# A fitted model's guesses for possibly hypothetical materials (not simulated directly)

KEuPS4 (Pnma, No. 62) | ML-r2SCAN+rVV10 | average electron effective mass 0.98 m_0